| Compound | Method | Remark | Schottky barrier Φn [eV] |
|---|---|---|---|
| TiSi₂(010) (Cmcm) on top of orthorhombic PtF₄(100) | ML-r2SCAN+rVV10 with HSE06 band edges | this method failed a lab check | 1.4 |
| Pm-3m YPt3(110) on Fm-3m CdF2(110), fit 3 | ML-r2SCAN+rVV10 with HSE06 band edges | this method failed a lab check | 0.2 |
| fcc Cu(111) on top of monoclinic ZrO₂(111̄) | ML-r2SCAN+rVV10 with HSE06 band edges | this method failed a lab check | 1.4 |
| AlB2-type ThNi₂(101̄1) on top of rhombohedral LaAlO₃(101̄4) | ML-r2SCAN+rVV10 with HSE06 band edges | this method failed a lab check | 1.1 |
| hexagonal NbAu₂(112̄0) on top of hexagonal Ba₄Ta₂O₉(0001) | ML-r2SCAN+rVV10 with HSE06 band edges | this method failed a lab check | 2.5 |
| tetragonal Mo₃B₂(201) on top of rhombohedral Bi₂Te₃(0001), fit 2 | ML-r2SCAN+rVV10 with HSE06 band edges | this method failed a lab check | -0.7 |
| cubic TbHg(100) on top of trirutile MgTa₂O₆(101), fit 2 | ML-r2SCAN+rVV10 with HSE06 band edges | this method failed a lab check; 4f levels left out | 0.3 |
| cubic Co₂MnSi(111) on top of rock-salt CdO(100), fit 2 | ML-r2SCAN+rVV10 with HSE06 band edges | this method failed a lab check | -1.1 |
| I4/mcm Fe2B(001) on P63/mmc InGaO3(10-12) | ML-r2SCAN+rVV10 with HSE06 band edges | this method failed a lab check | -0.1 |
| Fm-3m HoTe(100) on P42/mnm MgF2(100) | ML-r2SCAN+rVV10 with HSE06 band edges | this method failed a lab check; 4f levels left out | 1.5 |
| B20 PdGa(100) on top of rhombohedral Al₂O₃(011̄2) | ML-r2SCAN+rVV10 with HSE06 band edges | this method failed a lab check | 4.0 |
| orthorhombic Y₃Ge₄(001) on top of orthorhombic SrN₆(011) | ML-r2SCAN+rVV10 with HSE06 band edges | this method failed a lab check | 1.3 |
| Cmcm ZrSi2(001) on P21/m V2O5(001) | ML-r2SCAN+rVV10 with HSE06 band edges | this method failed a lab check | 0.2 |
| cubic ZrB₁₂(100) on top of tetragonal HgCdTe₂(001) [zincblende (100)] | ML-r2SCAN+rVV10 with HSE06 band edges | this method failed a lab check | -0.2 |
| fcc Al(100) on top of rhombohedral RbIO₃(112̄0) | ML-r2SCAN+rVV10 with HSE06 band edges | this method failed a lab check | 1.0 |
| cubic CoSi₂(111) on top of trigonal HfSe₂(0001) | ML-r2SCAN+rVV10 with HSE06 band edges | this method failed a lab check | 0.2 |
| cubic LaRh₂(110) on top of trigonal BaMg₂P₂(0001) | ML-r2SCAN+rVV10 with HSE06 band edges | this method failed a lab check | 0.4 |
| orthorhombic CuTe(001) on top of benitoite-type BaTiSi₃O₉(112̄0) | ML-r2SCAN+rVV10 with HSE06 band edges | this method failed a lab check | 1.1 |
| P63/mmc Lu(10-11) on P-3m1 CaMg2As2(0001) | ML-r2SCAN+rVV10 with HSE06 band edges | this method failed a lab check | 0.4 |
| R-3m SrSn2As2(0001) on Cmc21 Ge2ON2(010) | ML-r2SCAN+rVV10 with HSE06 band edges | this method failed a lab check | 1.9 |
| bcc W(110) on top of orthorhombic In₄Se₃(010) | ML-r2SCAN+rVV10 with HSE06 band edges | this method failed a lab check | 0.1 |
| cubic Nb₃Pt(110) on top of trigonal Hf₂N₂S(0001) | ML-r2SCAN+rVV10 with HSE06 band edges | this method failed a lab check | 0.0 |
| hexagonal SrAg₅(101̄0) on top of tetragonal AgGaS₂(101) | ML-r2SCAN+rVV10 with HSE06 band edges | this method failed a lab check | 0.7 |
| fcc Ag(111) on top of orthorhombic Ag₂O₃(010), fit 2 | ML-r2SCAN+rVV10 with HSE06 band edges | this method failed a lab check | 0.4 |